| crystal | symmetry | case | functional | result |
|---|---|---|---|---|
| cubic Ir20LaV2 | Fd-3m | Ir/V site exchange, charge: 0 | ML-r2SCAN | total energy change on exchanging the positions of two nearby atoms 1.05 eV |
| FrLi2I3 | P-4m2 | - | ML-r2SCAN+rVV10 | mh* 1.82 m0 |